Ca15HgO16 [Im-3m, no. 229] / ML-HSE06 / estimated band gap Eg 3.8 eV
Ce2O4SSi [Pbcm, no. 57] / ML-HSE06 / estimated band gap Eg 3.6 eV
N6Tc2WZn2 [Cm, no. 8] / ML-HSE06 / estimated band gap Eg 1.1 eV
CsSi4Te14Zn6 [P-1, no. 2] / ML-HSE06 / estimated band gap Eg 1.5 eV
CaPu3Br8 [R-3m] / ML-HSE06 / estimated band gap Eg 0.0 eV
Al11In12S36Sc [Pm, no. 6] / ML-HSE06+D3 / estimated band gap Eg 2.9 eV
Ga5Sb3Se3 [Pmm2, no. 25] / ML-HSE06 / estimated band gap Eg 0.9 eV
InS8W2Zr [Pmm2, no. 25] / ML-HSE06 / estimated band gap Eg 0.0 eV
Zn8Hg3NbS12 [P1] / ML-HSE06 / estimated band gap Eg 0.9 eV
Sc2Mo12H2N21 [P-62m] / ML-HSE06 / estimated band gap Eg 0.0 eV
AlCl6LiRb2 [Fm-3m, no. 225] / ML-HSE06 / estimated band gap Eg 5.6 eV
Ba3O13Si3Te2 [R-3, no. 148] / ML-HSE06 / estimated band gap Eg 4.1 eV